Machine-learning estimates, not calculations

Q: What does ML-predicted HSE give for F on P's site next to Hf on In's site in zinc-blende InP (F-43m) (remark: shallow levels aren't counted)?
A: The (+1/0) level relative to the valence band maximum is 1.29 eV.

Q: What does surrogate HSE give for Ti on Hf's site next to interstitial vanadium (V, which isn't a vacancy) in monoclinic HfO2 (P21/c)?
A: The association energy for Ti(Hf)⁻¹ + vanadiumᵢ⁰ ⇌ (Ti(Hf)-vanadiumᵢ)⁻¹ (positive = bound) is 0.68 eV.

Q: What does ML-HSE give for an O(Sb)-Si(Sb) pair in zinc-blende GaSb?
A: The association energy for O(Sb)⁺¹ + Si(Sb)⁻¹ ⇌ (O(Sb)-Si(Sb))⁰ (positive = bound) is 0.23 eV.

Task: estimate the estimated HSE result for F on O's site next to In on Zr's site in monoclinic ZrO2 (P21/c).
Answer: association energy for Fermi level at the conduction band minimum (positive = bound) 0.75 eV

Task: estimate the ML-predicted HSE result for a Ge(Ga)-Kᵢ pair in monoclinic Ga₂O₃.
Answer: association energy for Ge(Ga)⁺¹ + Kᵢ⁺¹ ⇌ (Ge(Ga)-Kᵢ)⁺² (positive = bound) -0.36 eV

Q: What does ML-estimated HSE give for an Ag(Ge)-Nb(Ge) pair in alpha-quartz GeO₂ (remark: shallow levels aren't counted)?
A: The (+1/0) level's depth below the conduction band minimum is 4.45 eV.

Q: What does ML-HSE give for a Cl(N)-Sc(Ga) pair in wurtzite GaN (P6₃mc, No. 186) (remark: shallow levels aren't counted)?
A: The (+2/0) level relative to the valence band maximum is 3.01 eV.

Task: estimate the ML-estimated HSE result for a S(O)-Y(Mg) pair in MgO (Fm3̄m, No. 225).
Answer: association energy for neutral defects (positive = bound) 0.17 eV

Task: estimate the ML-estimated HSE result for a S(Si)-Kᵢ pair in diamond cubic Si (remark: shallow levels aren't counted).
Answer: (+2/+1) level relative to the valence band maximum 0.13 eV

Q: What does ML-predicted HSE give for a Mg(Ga)-v(Ga) pair in zinc-blende GaP (F4̄3m, No. 216) (remark: shallow levels aren't counted)?
A: The (-2/-3) level relative to the valence band maximum is 1.18 eV.

Q: What does ML-HSE give for Ge on Al's site next to Si on Al's site in rhombohedral LaAlO3 (R-3c) (remark: shallow levels aren't counted)?
A: The (+2/+1) level relative to the valence band maximum is 4.85 eV.

Task: estimate the surrogate HSE result for a C(O)-Sb(Hf) pair in HfZrO₄ (Pc, No. 7) (atomically ordered alloy).
Answer: association energy for C(O)⁺⁶ + Sb(Hf)⁺¹ ⇌ (C(O)-Sb(Hf))⁺⁷ (positive = bound) -0.92 eV

Q: What does ML-HSE give for Li on La's site next to interstitial F in hexagonal La2O3 (P-3m1)?
A: The association energy for Fermi level at the conduction band minimum (positive = bound) is 0.14 eV.

Q: What does ML-HSE give for a Zr(Sr)-Nᵢ pair in tetragonal SrTiO₃ (I4/mcm, No. 140)?
A: The association energy for Fermi level at the conduction band minimum (positive = bound) is 0.54 eV.

Task: estimate the ML-HSE result for a Re(W)-Beᵢ pair in 2H-WS₂ (P6₃/mmc, No. 194).
Answer: association energy for neutral defects (positive = bound) 0.37 eV

Task: estimate the estimated HSE result for a B(In)-W(In) pair in c-In₂O₃.
Answer: association energy for Fermi level at the host's own trapped hole's level (positive = bound) 0.08 eV

Q: What does ML-HSE give for a La(Zn)-Hᵢ pair in sphalerite (ZnS)?
A: The association energy for Fermi level in the middle of the gap (positive = bound) is -0.16 eV.

Q: What does ML-HSE give for a Li(Al)-Hᵢ pair in sapphire (Al₂O₃)?
A: The association energy for Fermi level in the middle of the gap (positive = bound) is 1.7 eV.

Task: estimate the ML-estimated HSE result for a Br(S)-Ti(Mo) pair in molybdenite (MoS₂) (P6₃/mmc, No. 194).
Answer: association energy for neutral defects (positive = bound) 1.99 eV

Q: What does ML-HSE give for a Sc(Ga)-v(Ga) pair in zinc-blende GaAs (F4̄3m, No. 216) (remark: shallow levels aren't counted)?
A: The (-1/-2) level relative to the valence band maximum is 0.48 eV.

Q: What does surrogate HSE give for a Hf(Zr)-Zrᵢ pair in ZrSiO₄ (I4₁/amd, No. 141)?
A: The association energy for Hf(Zr)⁰ + Zrᵢ⁻¹ ⇌ (Hf(Zr)-Zrᵢ)⁻¹ (positive = bound) is 0.98 eV.

Task: estimate the ML-estimated HSE result for Br on O's site next to a vacancy of Sn in α-SnO (P4/nmm) (remark: shallow levels aren't counted).
Answer: (0/-1) level relative to the valence band maximum 0.23 eV

Q: What does ML-predicted HSE give for a B(Si)-P(Ge) pair in zinc-blende SiGe (atomically ordered alloy)?
A: The association energy for B(Si)⁻¹ + P(Ge)⁺¹ ⇌ (B(Si)-P(Ge))⁰ (positive = bound) is 0.3 eV.

Task: estimate the surrogate r²SCAN result for I hopping between interstitial positions in bixbyite Y₂O₃ (Ia3̄, No. 206) (singly positive).
Answer: migration barrier 1.45 eV